| Crystal | Theory | Remark | Separation work [J/m^2] |
|---|---|---|---|
| Cu₃Au (111) on a MoN-terminated MoN (112̄0) (δ-MoN structure) substrate | ML-r2SCAN+rVV10 | this method failed a lab check | 2.73 |
| V (110) on an YF₃ (001) (β-YF3 structure) substrate | ML-r2SCAN+rVV10 | this method failed a lab check | 1.13 |
| Re (0001) on a ZrSi (111) (FeB structure) substrate | ML-r2SCAN+rVV10 | this method failed a lab check | 4.05 |
| Ir (111) on a Nb₂C (0001) (anti-CdI2 structure) substrate | ML-r2SCAN+rVV10 | this method failed a lab check | 6.28 |